Surrogate-model predictions

When a film of L12 ThRh$_3$ (111) on TiSi$_2$ (010) [Fddd] is calculated with surrogate r²SCAN+rVV10, the ideal work of separation (W$_{sep}$) is 4 J m⁻².